Calculated results with some random noise added

At the approximate HSE06 level, Ta on Hf's site next to interstitial H in HfZrO4 (Pc) (an ordered alloy) shows an association energy for Ta_Hf^{-} + H_i^{-} → (Ta_Hf-H_i)^{2-} (energy released on pairing) of 0.87 eV.

According to approximate HSE06, Zr on Ga's site next to a vacancy of Ga in beta-Ga2O3 (C2/m) (remark: Zr_Ga–v_Ga can rearrange into a lower defect; v_Ga can rearrange into a lower defect) has an association energy for Zr_Ga^{+} + V_Ga^{-} → (Zr_Ga-V_Ga)^{0} (energy released on pairing) of 0.39 eV.

At the approximate HSE06 level, fluorine on the oxygen site neighboring titanium on the hafnium site in HfO2 (Pca21) shows an E(-/0) - E_VBM of 5.3 eV.

According to approximate HSE06, a vacancy of O next to interstitial H in HfSiO4 (I41/amd) has an association energy for V_O^{0} + H_i^{-} → (V_O-H_i)^{-} (energy released on pairing) of -0.14 eV.

At the approximate r2SCAN level, tungsten diffusing interstitially in orthorhombic Si2N2O (Cmc21) (2+ charge state, unpaired electrons: 2) (remark: If the spin changes on the way, to 4 unpaired electrons, the barrier in r2SCAN could be as low as 0.76 eV; If the spin changes on the way, to 4 unpaired electrons, the barrier in HSE06 could be as low as 0.77 eV) shows a migration energy along [0 0 1] of 0.85 eV.

At the approximate HSE06 level, carbon on the oxygen site neighboring silicon on the aluminum site in alpha-Al2O3 (R-3c) shows an association energy for C_O^{2-} + Si_Al^{+} → (C_O-Si_Al)^{-} (energy released on pairing) of 2.26 eV.

At the approximate HSE06 level, phosphorus on the carbon site neighboring vanadium on the silicon site in 4H-SiC (P63mc) shows an association energy for P_C^{+} + vanadium_Si^{0} → (P_C-vanadium_Si)^{+} (energy released on pairing) of 0.01 eV.

At the approximate HSE06 level, nitrogen on the oxygen site neighboring sulfur on the oxygen site in wurtzite ZnO (remark: N_O–S_O can rearrange into a lower defect) shows an E(-/0) - E_VBM of 1.79 eV.

At the approximate HSE06 level, beryllium on the gallium site neighboring manganese on the gallium site in alpha-GaN shows an E(-/0) - E_VBM of 1.43 eV.

At the approximate HSE06 level, a hydrogen interstitial defect neighboring a hydrogen interstitial defect in BN (F-43m) shows an association energy for H_i^{0} + H_i^{0} → (H_i-H_i)^{0} (energy released on pairing) of 3.42 eV.

According to approximate HSE06, aluminum on the silicon site neighboring arsenic on the silicon site in quartz (SiO2) (P3221) has an association energy for neutral defects (energy released on pairing) of 4.14 eV.

At the approximate HSE06 level, Zn on Al's site next to a vacancy of Al in wurtzite AlN (P63mc) (remark: Zn_Al–v_Al can rearrange into a lower defect; v_Al can rearrange into a lower defect) shows an association energy for Zn_Al^{-} + V_Al^{+} → (Zn_Al-V_Al)^{0} (energy released on pairing) of 0.83 eV.

At the approximate HSE06 level, As on Si's site next to Sb on Si's site in zinc-blende SiGe (F-43m) (an ordered alloy) shows an E_CBM - E(+/2+) of 0.19 eV.

At the approximate HSE06 level, a silicon antisite on the nitrogen site neighboring an oxygen interstitial defect in β-Si3N4 (P63/m) (remark: Si_N–O_i can rearrange into a lower defect; the host may rearrange around O_i(-2)) shows an association energy for Si_N^{+} + O_i^{2-} → (Si_N-O_i)^{-} (energy released on pairing) of 3.2 eV.

According to approximate HSE06, a sulfur substitutional neighboring a sulfur substitutional in diamond cubic Si (Fd-3m) has an association energy for Fermi level at the valence band maximum (energy released on pairing) of 1.67 eV.

According to approximate HSE06, a tellurium monovacancy neighboring a hydrogen interstitial defect in zinc-blende ZnTe (remark: the host may rearrange around v_Te–H_i(-1); v_Te–H_i can rearrange into a lower defect) has an E(-/+) - E_VBM of 1.58 eV.

At the approximate HSE06 level, Na migration by the interstitial mechanism in WS2 (P63/mmc) (bulk 2H, charge +1) (remark: r2SCAN's barrier changed by -0.16 eV from the smaller supercell to the larger, so it may not be converged in the cell's size) shows a migration barrier in the (0 0 1) plane of 1.11 eV.

At the approximate HSE06 level, sodium on the tin site neighboring an oxygen monovacancy in α-SnO shows an association energy for Na_Sn^{-} + V_O^{2+} → (Na_Sn-V_O)^{+} (energy released on pairing) of 0.2 eV.

At the approximate r2SCAN level, V_O-mediated C_O diffusion in rutile GeO2 (P42/mnm) (neutral charge state, unpaired electrons: 2) (remark: In HSE06 the form with 0 unpaired electrons is 0.08 eV lower, and its own barrier is 2.84 eV) shows a 3D migration energy barrier E_m of 3 eV.

According to approximate HSE06, scandium on the magnesium site neighboring a magnesium monovacancy in MgO (Fm-3m) has an association energy for Fermi level in the middle of the gap (energy released on pairing) of 0.97 eV.

According to approximate HSE06, nitrogen on the oxygen site neighboring titanium on the indium site in bixbyite In2O3 (Ia-3) has an association energy for N_O^{2+} + Ti_In^{+} → (N_O-Ti_In)^{3+} (energy released on pairing) of -0.01 eV.

According to approximate HSE06, calcium diffusing interstitially in bixbyite Y2O3 (Ia-3) (2+ charge state) has a 3D migration energy barrier E_m of 1.78 eV.

According to approximate HSE06, silicon on the zirconium site neighboring yttrium on the zirconium site in monoclinic ZrO2 (P21/c) (remark: the host may rearrange around Si_Zr–Y_Zr(+1)) has an E(0/+) - E_VBM of 0.74 eV.

According to approximate HSE06, Zn on Ga's site next to interstitial Li in zinc-blende GaAs (F-43m) has an association energy for Fermi level in the middle of the gap (energy released on pairing) of 0.4 eV.

According to approximate HSE06, tin on the indium site neighboring an indium monovacancy in InGaZnO4 (P2/m) (ordered alloy phase) (remark: the host may rearrange around Sn_In–v_In(+1)) has an E(-/+) - E_VBM of 0.79 eV.

At the approximate r2SCAN level, hydrogen diffusing interstitially in rutile SnO2 (P42/mnm) (1+ charge state) shows a migration energy along [0 0 1] of 0.91 eV.